A fitted model's guesses for known or invented materials (not first-principles results).

SnK₃Po₃ (P2₁/c) was studied in ML-r2SCAN and r2SCAN+rVV10, where its static dielectric constant equals 10.3.
The P–Be antisite pair in Be₂PO₃N (P2₁/m) (charge: 0) was studied in ML-r2SCAN, where its energy to exchange two nearby atoms equals 3.97 eV.
Within ML-r2SCAN, the (1 0 0) surface plane of InPO₄ (indium phosphate) (I4₁/amd) is found to have an ionization potential of 8.14 eV.
Within ML-HSE06 with spin–orbit coupling, the SiGe (Ge fraction 0.125)–SiGe (Ge fraction 0.75) heterointerface grown on Si(001) (remark: this method failed a lab check) is found to have an electron barrier from the first layer into the second of 0.24 eV.
Within an ML model of a dielectric-dependent hybrid with spin–orbit coupling, the strontium hafnate–barium stannate heterointerface grown on K₀.₅Ag₀.₅Ta₀.₇₅Sb₀.₂₅O₃(001) (remark: this method failed a lab check) is found to have a hole barrier from the first layer into the second of 0.22 eV.
The (20-21) surface of Sc2CSe (P63/mmc) was studied in ML-r2SCAN, where its adsorption energy of O by r2SCAN equals -1.79 eV.
Within ML-r2SCAN with HSE06 band edges, a tantalum carbide contact to c-BN(110) (remark: this method failed a lab check) is found to have an electron barrier of 2.98 eV.
Ti₃YN₂ (P2/m) was studied in ML-r2SCAN, where its formation energy equals -1.34 eV/atom.
Within ML-r2SCAN with HSE06's shift, amorphous As57Ge23Te20 (remark: a learned potential made the glass; this method failed a lab check) is found to have an estimated Tauc gap of 0.59 eV.
N on Se's site in Ag2CdGeTe2Se2 (C2) (in the growth that favours it most) was studied in ML-r2SCAN+rVV10 with HSE06 band edges (remark: further charges may be stable), where its formation energy with Fermi level in mid gap equals 2.94 eV.
A dilute Co impurity in Zr (zirconium) (P6/mmm) was studied in ML-r2SCAN, where its heat of solution from its element equals 0.89 eV.
Within ML-r2SCAN+rVV10, ordered Hg₀.₅Zn₀.₅Se (Pna2₁) (for T = 300 K) is found to have an isotopically pure lattice thermal conductivity of 0.73 W/(m K).
Within ML-r2SCAN+rVV10, a neutral Bi vacancy in Ba8Bi5S (I-4) (Bi-rich) is found to have a formation energy of 1.53 eV.
glassy Si₀.₆₃Al₀.₃Sr₀.₀₇Ox was studied in ML-r2SCAN+rVV10 (remark: a learned potential made the glass), where its Young's modulus equals 74 GPa.
a SnBa₂Te₄(1 1 2̄) slab (P2₁/m) was studied in ML-r2SCAN, where its surface energy equals 0.25 J/m2.
an Y₂CdO₄(1 1 0) slab (Fd3̄m) (from the bulk band edges) was studied in ML-HSE06, where its ionization potential equals 5.87 eV.
Within ML-r2SCAN with HSE06 band edges, a S interstitial (Sᵢ) in Ga₄HgAs₄S (R3m) (remark: further charges may be stable) is found to have a transition level above valence band (+1/0) of 0.23 eV.
Within ML-r2SCAN, a RuNiMnGe(1 0 0) slab (F4̄3m) is found to have a surface energy of 2.07 J/m2.
Within ML-HSE06 with spin–orbit coupling, the GaAsP (P fraction 0.5)–ZnSSe (Se fraction 0.9375) heterointerface grown on Si₀.₅₉Ge₀.₄₁(001) (remark: this method failed a lab check) is found to have a hole barrier from the first layer into the second of 0.65 eV.
a VSn₂ contact to 6H-SiC(0001̄) was studied in ML-r2SCAN with HSE06 band edges (remark: this method failed a lab check), where its electron barrier equals 1.58 eV.
Within ML-r2SCAN, a Ru₃Sn gate electrode on alumina (remark: a learned potential made the glass; this method failed a lab check) is found to have an effective work function of 4.45 eV.
a Ge₂InPN₄(0 1 0) slab (Pmn2₁) was studied in ML-r2SCAN+rVV10, where its surface energy equals 1.10 J/m2.
An Y dopant on a Sr site (YSr) in SrO (strontium oxide) (Fm3̄m) was studied in ML-r2SCAN with HSE06 band edges (remark: further charges may be stable), where its transition level above valence band (+1/0) equals 4.83 eV.
scandium(0001)/1L tin disulfide was studied in ML-r2SCAN+rVV10 with HSE06 band edges (remark: this method failed a lab check), where its electron barrier equals 0.87 eV.